Surrogate-model predictions for real and hypothetical materials:

formula & space group & theory & result \\
\hline
monoclinic K2AlC4N7 & C2 & ML-r2SCAN+rVV10 & phonon free energy F_ph(1000 K) -163 meV atom⁻¹ \\
monoclinic Cr2IrSn2B2 & P21/m & ML-DFT-r2SCAN & average sound speed v_avg 3.03 km/s \\
orthorhombic La3ScZn2Ga12Ir2 & Immm & ML-DFT-r2SCAN & interband ε_2 at 1 eV 34.7 \\
orthorhombic Sc2ZnIn3 & Cmmm & ML-DFT-r2SCAN & ħω_p,min 4.01 eV \\